Note: every value here is a machine-learned estimate of the named method's result; none was calculated or measured. Some random noise has been added.

Q: What is the ML-predicted r2SCAN relaxed work of adhesion for an overlayer of TiN(001) on LaPO4(010) (monazite structure) with B at a dose of 7.0e14 cm^-2 at the buried interface (remark: not checked against measurements)? A: 0.5 J/m².
For a system consisting of interstitial W at the junction of amorphous Si0.7Ge0.3O2 and Si(001) (remark: an idealized interface; a learned potential made the glass), the ML-predicted r2SCAN solute segregation energy (energy with the dopant at its preferred interface site less that with it in the semiconductor) is -1.82 eV.
We report the ML-predicted HSE06 pair binding energy (neutral charge states, negative if unbound) for the nearest-neighbour configuration of a single B interstitial and the Ru interstitial in fluorite CeO2 as about 0.1 eV.
When Nb(110) in contact with BaF2(110) (fluorite structure) across an interface containing 7.5e14 B atoms per square centimetre (remark: not checked against measurements) is treated with ML-predicted r2SCAN, the relaxed separation energy per unit area is 0.4 J/m².
Within ML-predicted HSE06, the defect binding energy (pair and separate parts all uncharged, positive means bound) for an interstitial Au atom adjacent to Ba on the Sn sublattice in rutile SnO2 comes to 2.8 eV.
According to ML-predicted r2SCAN+rVV10, the relaxed adhesion energy (work per area to split the interface, minimized over which surface keeps the impurity) for Ru(0001) on BaO-ended cubic perovskite-type BaSnO3(001) with C at 0.76 monolayer coverage trapped beneath the film (remark: this method failed a lab check: a work of adhesion's change between two substrates) equals 0.98 J/m2.
For Ni2B on Ge(111) with In at a site normally held by Ge at the interface (remark: an idealized interface), we find the ML-predicted r2SCAN segregation energy (best interface site versus semiconductor bulk, negative values favour pile-up) to be -0.37 eV.
If ML-predicted r2SCAN is used for a substitutional Se atom at the interface between Mo3Si (A15) and Ge(110) (remark: an idealized interface), the resulting best-site segregation energy is -2.2 eV.
Result for α-cristobalite-type SiO2(101) covered first with F impurities at 1.1e15 cm⁻² and then with Ag(111) (remark: this method failed a lab check: a work of adhesion's change between two substrates), ML-predicted r2SCAN+rVV10 level, separation energy per unit area (after relaxation, impurity kept on the side that minimizes the energy): 0.9 J/m².
Based on ML-predicted r2SCAN+rVV10, the interfacial work of separation for Ru(0001) on TiSi2(010) (C54 structure) with 6.2 atoms of S per square nanometre where the two meet (remark: this method has passed no lab check, and failed one on pairs that react) is estimated at 2.53 J/m2.
Next is the 1NN complex of the Cu_Ge substitutional defect with an interstitial Co atom in Ge (Fd-3m), where ML-predicted HSE06 puts the defect-pair binding energy (all species neutral, positive for attraction) at about 1.8 eV.
